# Machine-learning estimates for known or invented materials (not first-principles results)

Within ML-r2SCAN, tetragonal Si3Rh5As2 (P4/mbm, tetragonal) is found to have an interband ε2 (2 eV) of 19.6. Within ML-r2SCAN, monoclinic GaAl3Rh6 (P2_1/m, monoclinic) is found to have an interband ε2 (2 eV) of 23.5.